Estimated by a model fitted to DFT

Compound; Theory; Work of separation [J/m²]
tetragonal CrO2(110)/hexagonal Zr(10-11); ML-predicted r²SCAN+rVV10; 5.27